formula  symmetry  method  mean interband ε″ (800–2500 nm)
tetragonal RhIr2Ti3  P4/mmm  ML-r²SCAN  27.8
hexagonal HfScN  P-6m2  ML-r²SCAN  25.5
tetragonal Nb4NdO6  P4/mmm  ML-r²SCAN  12.2
tetragonal Al2Cu4La  I4/mmm  ML-r²SCAN  33.5
orthorhombic Cu5V3  Cmmm  ML-r²SCAN  39.8
tetragonal Zn4ScNi3  P4/mmm  ML-r²SCAN  35.5
cubic CdCa  Pm-3m  ML-r²SCAN  6.7
monoclinic Ga2Rh2Y  Cm  ML-r²SCAN  37.0